Calculated results with some random noise added

monoclinic HfO2, La at a Hf site paired with Lu on the Hf site by approximate HSE06 (remark: the host may rearrange around La_Hf–Lu_Hf(0)) => charge transition level (0/-2) below the conduction band minimum 4.1 eV
diamond cubic Si, selenium substituting for silicon by approximate HSE06 => CBM-referenced depth of ε(+1/0) 0.46 eV
monoclinic ZrO2, Sr on the Zr sublattice and Cl on the O sublattice on neighbouring sites by approximate HSE06 => +4/+3 level below the conduction band minimum 4.75 eV